Machine-learning estimates for materials that may not exist (not simulated directly)

ML-r²SCAN gives YZr$_{4}$Mg$_{5}$ (space group I4/mmm) a bulk resistivity × electron mean free path of 23 ×10⁻¹⁶ Ω m².
ML-r²SCAN gives Ta$_{4}$Te$_{15}$Pd$_{6}$Au$_{5}$ (space group P$\bar{6}$) a bulk resistivity × electron mean free path of 52 ×10⁻¹⁶ Ω m².
ML-r²SCAN predicts that Pt$_{5}$Zn$_{4}$Ga (space group P4/mmm) has a bulk resistivity × electron mean free path of 12 ×10⁻¹⁶ Ω m².
ML-r²SCAN gives Ti3Sn16Te2RuSe6 (space group P-3m1) a bulk resistivity × electron mean free path of 58 ×10⁻¹⁶ Ω m².